# Predictions of a model fitted to DFT for possibly hypothetical materials

face-centered cubic Al(111) grown on cubic NbO(100) | ML-r2SCAN+rVV10 (remark: this method failed a lab check) | interfacial work of separation 3.1 J m⁻²
Ca₂O₇Ta₂ in Fd-3m, cubic | ML-r2SCAN, quasi-harmonic to first order | average linear CTE at 300 K (r2SCAN) 7 10⁻⁶/K
monoclinic HfZrO₄(001) [ferroelectric hafnia (100)] grown on SiC(100) [F-43m], coincidence cell 2 | ML-r2SCAN+rVV10 (remark: this method failed a lab check) | interfacial work of separation 3.6 J m⁻²
amorphous SiO₂/HfO₂ gate stack with 75% Ti–25% Zr oxide dipole layer | ML-r2SCAN meta-GGA (remark: a learned potential made the glass; this method failed a lab check; the HfO2 is largely crystalline) | ΔVT -0.07 V